Surrogate-model predictions for known or invented materials (not simulated directly)

Formula & Method & Interfacial energy [J/m²] \\
\hline
ZrAs in contact with AlGaN$_2$(0001) & ML-r²SCAN & 0.49 \\
TaPt$_3$ in contact with O-terminated diamond(111) & ML-r²SCAN & -2.43 \\
Be$_4$B in contact with GaSb(110) & ML-r²SCAN & 1.35 \\
WGe$_2$ in contact with Si(110) & ML-r²SCAN & 0.94 \\
YIr in contact with GaSb(110) & ML-r²SCAN & -0.16 \\
ScGa$_3$ in contact with InP(001) & ML-r²SCAN & 0.14 \\
ZrIr$_2$ in contact with InGaAs$_2$(001) & ML-r²SCAN & 0.76 \\
ZrSi on AlGaN2(0001) & ML-r²SCAN & 0.87 \\
Co in contact with InP(110) & ML-r²SCAN & 1.36 \\
CuAl in contact with BP(110) & ML-r²SCAN & 1.81 \\
PdCu in contact with AlGaN$_2$(10-10) & ML-r²SCAN & 1.83 \\
Pd$_3$P in contact with ZnSe(001) & ML-r²SCAN & 0.92 \\
IrSn in contact with Si(001), with Au segregated at the interface & ML-r²SCAN & 0.16 \\
VRh$_3$ in contact with AlGaN$_2$(10-10) & ML-r²SCAN & 2.02 \\
PdSi on InP(110) & ML-r²SCAN & 0.70 \\
Ti2Ga3 on GaN(10-10) & ML-r²SCAN & 0.95 \\
Nb in contact with In$_2$AsP(001) & ML-r²SCAN & -0.48 \\
Ho in contact with 4H-SiC(000-1) & ML-r²SCAN & 0.79 \\
ZrCr$_2$ in contact with β-Ga$_2$O$_3$(100) & ML-r²SCAN & -2.44 \\
TaPd$_2$ in contact with Ge(001) & ML-r²SCAN & 0.46 \\
Y$_3$Ge$_5$ in contact with AlN(10-10) & ML-r²SCAN & 1.41 \\
Mo$_3$Si in contact with InGaP$_2$(001) & ML-r²SCAN & 0.97 \\
PtCoO$_2$ in contact with 3C-SiC(001) & ML-r²SCAN & -2.74 \\
Ti2Pd on Si(001), with segregated Te & ML-r²SCAN & 0.26 \\